Surrogate-model predictions

ML-predicted r²SCAN+rVV10 run on Ru(0001) on a WC-terminated W2C(110) (ζ-Fe2N type) substrate (remark: this method has passed no lab check, and failed one on pairs that react) finished: interfacial cleavage energy = 4.85 J m⁻²
ML-predicted r²SCAN+rVV10 run on P4/nmm ZrSiSe(001)/P4/nmm PrOCl(001) interface (remark: this method failed a lab check: work of separation) finished: work of separation (WoS) = 0.25 J m⁻²
ML-predicted r²SCAN+rVV10 run on P21/m HfSe3(001) on R-3m RbLuSe2(0001) finished: work of separation (WoS) = 0.33 J m⁻²
ML-predicted r²SCAN+rVV10 run on Pnma TiB(101) on Pm-3m RuAl(100) finished: work of separation (WoS) = 6.51 J m⁻²
ML-predicted r²SCAN+rVV10 run on Fm-3m MgO(100) on Cmc21 Al4CO4(010) finished: work of separation (WoS) = 0.68 J m⁻²
ML-predicted r²SCAN+rVV10 run on P42/mnm SnO2(100)/Pbcm CaNb2O4(011) interface finished: work of separation (WoS) = 2.34 J m⁻²
ML-predicted r²SCAN+rVV10 run on Pm-3m NbO(100)/P63/mmc ZrNi3(10-10) interface finished: work of separation (WoS) = 4.27 J m⁻²
ML-predicted r²SCAN+rVV10 run on TiAl(101) on a LaPO4(001) (monazite type) substrate (remark: this method failed a lab check: a work of adhesion's change between two substrates) finished: interfacial cleavage energy = 1.15 J m⁻²
ML-predicted r²SCAN+rVV10 run on I4/mcm Ir3Si(110)/P-62m Pd2Ge(10-10) interface finished: work of separation (WoS) = 3.9 J m⁻²
ML-predicted r²SCAN+rVV10 run on Fm-3m TiC(100)/I4/m Hf5Te4(100) interface finished: work of separation (WoS) = 0.73 J m⁻²
ML-predicted r²SCAN+rVV10 run on Fm-3m ThSe(100) on I41/amd Mg2NF(001) (remark: this method failed a lab check: work of separation) finished: work of separation (WoS) = 1.47 J m⁻²
ML-predicted r²SCAN+rVV10 run on Fm-3m Rh(110)/C2/m NbAs2(20-1) interface finished: work of separation (WoS) = 3.8 J m⁻²